Estimated by a model fitted to DFT

crystal	symmetry	system	theory	remark	result
monoclinic ZrO2	-	Li interstitial as a nearest neighbour of H at an interstitial site	surrogate HSE06	shallow levels aren't counted	ε(+2/0) above the valence band maximum 3.71 eV
cubic diamond (C)	-	substitutional Ge on the C sublattice paired with a vacancy on the C site	ML-estimated HSE06	shallow levels aren't counted	transition level above valence band (0/-1) 1.85 eV
α-Al2O3	-	Lu on the Al sublattice next to C on the O sublattice	surrogate HSE06	shallow levels aren't counted	transition level above valence band (+1/0) 3.09 eV
SiC	-	Sc atom at an interstitial site, q = +3, 4H	surrogate HSE06	-	migration barrier 2.33 eV
Hf0.5Zr0.5O2 in hafnia's polar orthorhombic form, with Hf and Zr in alternate (001) planes	-	Be on Zr's site next to In on Zr's site	ML-HSE06	shallow levels aren't counted	ε(-1/-3) above the valence band maximum 1.76 eV
monoclinic HfO2	-	F_O-Nb_Hf complex	ML-estimated HSE06	shallow levels aren't counted	0/-2 level, VBM-referenced 5.67 eV
quartz-type GeO2	-	Mn atom at an interstitial site [+4]	ML-predicted r2SCAN	-	diffusion barrier 0.82 eV
beta-Ga2O3	C2/m	Li_i-O_i complex	ML-HSE06	shallow levels aren't counted	position of the +1/-1 level above the VBM 2.61 eV
wurtzite GaN	-	one Sr atom in place of a host Ga atom with the Sr_Ga substitutional defect as its nearest neighbour	ML-estimated HSE06	-	reaction energy gain for Sr_Ga(0) + Sr_Ga(0) → Sr_Ga–Sr_Ga(0) 0.41 eV
SnO	-	As_i with charge -1, tetragonal	surrogate r2SCAN	-	migration barrier 0.93 eV
rock-salt MgO	-	P on Mg's site next to interstitial Li	estimated HSE06	shallow levels aren't counted	position of the -2/-3 level above the VBM 6.46 eV
anatase TiO2	-	La_Ti-Cu_i pair	ML-HSE06	-	defect-pair binding energy for La_Ti(0) + Cu_i(+2) → La_Ti–Cu_i(+2) 0.15 eV
wurtzite BeO	-	Au(i)(-1)	ML-predicted r2SCAN	-	migration energy 1.15 eV
diamond cubic Si	-	interstitial hydrogen paired with an extra, interstitial nickel atom	estimated HSE06	shallow levels aren't counted	transition level above valence band (+1/-1) 0.63 eV
2H-AlN	-	complex of carbon substituting for aluminum and a beryllium atom at an interstitial site	estimated HSE06	-	E_B (neutral) 3.87 eV
germanium	-	first-neighbour pair formed by Al at a site normally held by Ge and Te substituting for Ge	ML-HSE06	-	binding energy (attraction positive) for Al_Ge(-1) + Te_Ge(+2) → Al_Ge–Te_Ge(+1) 0.84 eV